Predictions of a model fitted to DFT for materials that may not exist (not simulated directly):

ML-r2SCAN run on lithium samarium double tungstate in I-4, no. 82 finished: largest effective transverse piezoelectric coefficient of a clamped film = 0.347 C m⁻²
ML-r2SCAN run on Zn3CrBi2S6O3 in Aea2, no. 41 finished: largest effective transverse piezoelectric coefficient of a clamped film = 0.76 C m⁻²
ML-r2SCAN+rVV10 and r2SCAN run on InGe3S4 in P63mc, no. 186 finished: largest effective transverse piezoelectric coefficient of a clamped film = 0.220 C m⁻²
ML-r2SCAN+rVV10 and r2SCAN run on ordered Sr0.25Ca0.75S in Pm, no. 6 finished: largest effective transverse piezoelectric coefficient of a clamped film = 0.109 C m⁻²
ML-r2SCAN+rVV10 and r2SCAN run on Hg2Al2S5 in R3m, no. 160 finished: largest effective transverse piezoelectric coefficient of a clamped film = 0.61 C m⁻²
ML-r2SCAN run on Hf2Pt2AlGe in I-42d, no. 122 finished: largest effective transverse piezoelectric coefficient of a clamped film = 0.238 C m⁻²
ML-r2SCAN+rVV10 and r2SCAN run on Cs2Ag2ThTe4 in C222, no. 21 finished: largest effective transverse piezoelectric coefficient of a clamped film = 0.090 C m⁻²
ML-r2SCAN+U and HSE06 run on ordered Sc3Al1.5In1.5ZnCoO11 in R3, no. 146 finished: largest effective transverse piezoelectric coefficient of a clamped film = 0.137 C m⁻²
ML-r2SCAN+rVV10 and r2SCAN run on ordered Ag3Ta0.5Nb0.5Te4 in P-4m2, no. 115 finished: largest effective transverse piezoelectric coefficient of a clamped film = 0.112 C m⁻²
ML-r2SCAN+rVV10 and r2SCAN run on ordered In0.75Ga0.25Sb in P-43m, no. 215 finished: largest effective transverse piezoelectric coefficient of a clamped film = 0.149 C m⁻²
ML-r2SCAN+U and HSE06 run on MnTe4O12 in P1, no. 1 finished: largest effective transverse piezoelectric coefficient of a clamped film = 0.97 C m⁻²
ML-r2SCAN run on Sr2NbO3N in Cmc21, no. 36 finished: largest effective transverse piezoelectric coefficient of a clamped film = 1.75 C m⁻²
ML-r2SCAN+rVV10 and r2SCAN run on defect chalcopyrite HgAl2Te4 finished: largest effective transverse piezoelectric coefficient of a clamped film = 0.190 C m⁻²
ML-r2SCAN+U and HSE06 run on Sc2GaCrO6 in R3, no. 146 finished: largest effective transverse piezoelectric coefficient of a clamped film = 0.89 C m⁻²
ML-r2SCAN+rVV10 and r2SCAN run on ordered LiMg0.5Hg0.375Zn0.125P in Pm, no. 6 finished: largest effective transverse piezoelectric coefficient of a clamped film = 0.39 C m⁻²
ML-r2SCAN+rVV10 and r2SCAN run on Cd5SeO4 in Cmc21, no. 36 finished: largest effective transverse piezoelectric coefficient of a clamped film = 1.38 C m⁻²
ML-r2SCAN run on SrRb2SiSe4 in Ama2, no. 40 finished: largest effective transverse piezoelectric coefficient of a clamped film = 0.41 C m⁻²
ML-r2SCAN run on RhSbS in Pca21, no. 29 finished: largest effective transverse piezoelectric coefficient of a clamped film = 0.212 C m⁻²
ML-r2SCAN run on PmLaO3 in P63cm finished: largest effective transverse piezoelectric coefficient of a clamped film = 0.122 C m⁻²
ML-r2SCAN+rVV10 and r2SCAN run on Sr2CdP2 in Cmc21 finished: largest effective transverse piezoelectric coefficient of a clamped film = 0.78 C m⁻²
ML-r2SCAN run on wurtz-stannite Cu2HgSiS4 finished: largest effective transverse piezoelectric coefficient of a clamped film = 0.48 C m⁻²
ML-r2SCAN run on Ag2HgSiSe2S2 in C2, no. 5 finished: largest effective transverse piezoelectric coefficient of a clamped film = 0.77 C m⁻²
ML-r2SCAN+rVV10 and r2SCAN run on LiCu2B3S6 in I-42d, no. 122 finished: largest effective transverse piezoelectric coefficient of a clamped film = 0.212 C m⁻²
ML-r2SCAN+rVV10 and r2SCAN run on Be2Zn2TeSe3 in Pnn2 finished: largest effective transverse piezoelectric coefficient of a clamped film = 0.075 C m⁻²
ML-r2SCAN run on SrIn2SiS6 in P1, no. 1 finished: largest effective transverse piezoelectric coefficient of a clamped film = 0.62 C m⁻²
ML-r2SCAN run on Na3POSe3 in Cmc21, no. 36 finished: largest effective transverse piezoelectric coefficient of a clamped film = 0.313 C m⁻²
ML-r2SCAN+rVV10 and r2SCAN run on Sr7H16 in Cc finished: largest effective transverse piezoelectric coefficient of a clamped film = 0.317 C m⁻²
ML-r2SCAN run on YLa(PO4)2 in I-4m2 finished: largest effective transverse piezoelectric coefficient of a clamped film = 0.115 C m⁻²
ML-r2SCAN+U and HSE06 run on V3CrS2O15 in I-4m2, no. 119 finished: largest effective transverse piezoelectric coefficient of a clamped film = 0.54 C m⁻²
ML-r2SCAN+rVV10 and r2SCAN run on AgIn3P2Te2 in P-4m2, no. 115 finished: largest effective transverse piezoelectric coefficient of a clamped film = 0.075 C m⁻²
ML-r2SCAN run on Ca2NbC3B in Cmc21 finished: largest effective transverse piezoelectric coefficient of a clamped film = 1.13 C m⁻²
ML-r2SCAN+rVV10 and r2SCAN run on Li6TaVTe8 in P-4m2, no. 115 finished: largest effective transverse piezoelectric coefficient of a clamped film = 0.123 C m⁻²